Neural-network predictions for real and hypothetical materials:

With ML-r2SCAN meta-GGA, we obtain for Y3MgScTl3CuS9 (P-1, #2) (temperature: 300) a mean lattice thermal conductivity with one isotope of each element at 300 K by the Boltzmann equation in r2SCAN of 0.82 W/(m K).
With ML-r2SCAN meta-GGA, we obtain for Ag2MgSnTeS3 (Cm, #8) (at 300 kelvin) an isotopically pure lattice thermal conductivity of 0.79 W/(m K).
Calculations on InZr3F15 (R-3c) (at 300 K) with ML-r2SCAN meta-GGA yield an isotopically pure lattice thermal conductivity of 2.66 W/(m K).
Calculations on Cs2Au2TiTe4 (C222, #21) (at 300 kelvin) with ML-r²SCAN+rVV10 yield an isotopically pure lattice thermal conductivity of 0.52 W/(m K).
With ML-r2SCAN meta-GGA, we obtain for PdH2S4O14 (P4/nmm, #129) (at 300 kelvin) an isotopically pure lattice thermal conductivity of 1.25 W/(m K).
Calculations on SrZnAl2S5 (C222, #21) with ML-r²SCAN+rVV10 yield a mean lattice thermal conductivity with one isotope of each element at 300 K by the Boltzmann equation in r2SCAN of 2.05 W/(m K).
Calculations on NdBiHf2Te7 (Cc, #9) (temperature: 300) with ML-r2SCAN meta-GGA yield a mean lattice thermal conductivity with one isotope of each element at 300 K by the Boltzmann equation in r2SCAN of 1.04 W/(m K).
Calculations on Na4HfIrO6 (C2/m, #12) (at 300 kelvin) with ML-r2SCAN meta-GGA yield an isotopically pure lattice thermal conductivity of 4.4 W/(m K).
With ML-r2SCAN meta-GGA, we obtain for MgSeS4 (Cmcm, #63) (at 300 kelvin) an isotopically pure lattice thermal conductivity of 3.9 W/(m K).
With ML-r²SCAN+rVV10, we obtain for Cu2MgSnTe3Se (Cm, #8) a mean lattice thermal conductivity with one isotope of each element at 300 K by the Boltzmann equation in r2SCAN of 5.2 W/(m K).
With ML-r2SCAN meta-GGA, we obtain for Dy2PdGeO6 (P-4m2, #115) (at 300 kelvin) an isotopically pure lattice thermal conductivity of 6.6 W/(m K).
With ML-r2SCAN meta-GGA, we obtain for ordered HfGe0.5Si0.5O4 (I-4m2, #119) a mean lattice thermal conductivity with one isotope of each element at 300 K by the Boltzmann equation in r2SCAN of 13.0 W/(m K).
With ML-r²SCAN+U, we obtain for RaNiO2 (Cmcm, #63) (at 300 kelvin) an isotopically pure lattice thermal conductivity of 6.0 W/(m K).
With ML-r²SCAN+U, we obtain for MgMn(CO3)2 (R-3, #148) (at 300 kelvin) an isotopically pure lattice thermal conductivity of 8.5 W/(m K).
With ML-r2SCAN meta-GGA, we obtain for CaScAlTiO6 (P212121, #19) (temperature: 300) a mean lattice thermal conductivity with one isotope of each element at 300 K by the Boltzmann equation in r2SCAN of 5.1 W/(m K).
With ML-r²SCAN+U, we obtain for ZnCoSnF8 (Pm, #6) (at 300 kelvin) an isotopically pure lattice thermal conductivity of 3.6 W/(m K).